# Properties predicted by machine learning for real and hypothetical materials

hexagonal Ca7H12F2 [P-6, #174]
functional: ML-r2SCAN
hole mass: 4.3 m₀

Li3Ca19Zn3Ir5 [R-3m]
functional: ML-r2SCAN
G: 13.6 GPa

glassy silicon calcium yttrium oxynitride (Si0.72Ca0.17Y0.11O1.001N0.516)
functional: ML-r2SCAN+rVV10
remark: a learned potential made the glass
formation energy: -2.46 eV atom⁻¹

ML Bi2Te3 in contact with Ta2Se
functional: ML-r2SCAN+rVV10 with HSE06 band edges
remark: this method failed a lab check
barrier height ΦBn: -0.73 eV

orthorhombic TaWB2 [Pmc21, #26], (110) surface plane
functional: ML-r2SCAN
surface formation energy: 2.98 J/m2

tetragonal GaTiWO6 [P42nm, #102]
functional: ML-r2SCAN+U
conduction-band effective mass: 3.7 m₀

ML ZrSe2 in contact with Sb(01-12)
functional: ML-r2SCAN+rVV10 with HSE06 band edges
remark: this method failed a lab check
barrier height ΦBn: 0.23 eV

PbHfO3/SrxPb1−xSnO3 (x = 0.5) interface, (001) orientation, at the in-plane lattice constant of Sr0.5Pb0.5SnO3
functional: an ML model of a dielectric-dependent hybrid+SOC
remark: this method failed a lab check
valence band step from the second layer to the first layer: 0.39 eV

monoclinic Sr3HfGa4As2O16 [C2/c, #15], (100) surface plane
functional: ML-r2SCAN
IP: 5.56 eV

triclinic ordered GeSe0.25S0.75 [P-1, #2]
functional: ML-HSE06
estimated Eg: 1.59 eV

tetragonal YRu2IrB [P4/mmm, #123], migration of the Ru vacancy, path: the easiest
functional: ML-r2SCAN on a learned potential's paths
barrier height for migration: 3.18 eV

Cmc21 Mg2PN3(100) on P42/mnm NiF2(110)
functional: ML-r2SCAN+rVV10 with HSE06 band edges
valence band step from the substrate to the film: 2.56 eV